Q: What does ML-HSE06+SOC give for GaAs<sub>0.5625</sub>P<sub>0.4375</sub>/In<sub>0.1875</sub>Al<sub>0.3125</sub>Ga<sub>0.5</sub>As (substrate: AlAs<sub>0.375</sub>Sb<sub>0.625</sub>(001)) (remark: this method failed a lab check)?
A: The hole barrier from the first layer into the second is 0.15 eV.

Q: What does ML-r²SCAN with HSE06 band edges give for O on P's site in Be2SnGeP4 (I-4) (remark: further charges may be stable)?
A: The transition level above valence band (0/-1) is 0.83 eV.

Q: What does ML-HSE06+SOC give for In<sub>0.1875</sub>Al<sub>0.625</sub>Ga<sub>0.1875</sub>N/GaN (substrate: GaN(10−10)) (remark: this method failed a lab check)?
A: The electron barrier from the first layer into the second is -0.12 eV.

Q: What does ML-r²SCAN give for a largely disordered LuW gate electrode on a-ZrO<sub>2</sub> (remark: a learned potential made the glass)?
A: The unrelaxed work of separation is 4.92 J/m².

Q: What does ML-r²SCAN give for tetragonal AlBa<sub>3</sub>FO<sub>4</sub> (I4/mcm)?
A: The bulk modulus is 84 GPa.

Task: estimate the ML-r²SCAN result for a-Al-Ti-Si-O (cation ratio Al:Ti:Si = 49:30:21) (remark: a learned potential made the glass).
Answer: predicted gap with tail states 3.09 eV

Task: estimate the ML-r²SCAN+rVV10 with HSE06 band edges result for monolayer ZrS<sub>3</sub> in contact with Bi(0001) (remark: this method failed a lab check).
Answer: electron barrier 0.10 eV

Task: estimate the ML-r²SCAN result for a crystalline Hf<sub>3</sub>TaC<sub>4</sub> gate electrode on a-HfO<sub>2</sub> (remark: a learned potential made the glass).
Answer: unrelaxed work of separation 1.99 J/m²